Predictions of a model fitted to DFT for real and hypothetical materials (not first-principles results).

EuV2 (space group Fd-3m) by ML-r2SCAN meta-GGA => average interband contribution to Im(ε) in the 800–2500 nm range 46.8
Sc5Sb3As5P (space group P-3m1) by ML-r2SCAN+rVV10 => average interband contribution to Im(ε) in the 800–2500 nm range 22.1
MgMn2AlGe2 (space group P4mm) by ML-r2SCAN meta-GGA => average interband contribution to Im(ε) in the 800–2500 nm range 18.4
Pr2Ni15 (space group R-3m) by ML-r2SCAN meta-GGA => average interband contribution to Im(ε) in the 800–2500 nm range 50.8
GaSnTaS5 (space group P3m1) by ML-r2SCAN+rVV10 => average interband contribution to Im(ε) in the 800–2500 nm range 5.1
MgRuZn5 (space group P4/mmm) by ML-r2SCAN meta-GGA => average interband contribution to Im(ε) in the 800–2500 nm range 33.5
Co6PbSi (space group P4/mmm) by ML-r2SCAN meta-GGA => average interband contribution to Im(ε) in the 800–2500 nm range 34.9
ZrAg8Zn4 (space group I4/mmm) by ML-r2SCAN meta-GGA => average interband contribution to Im(ε) in the 800–2500 nm range 51.8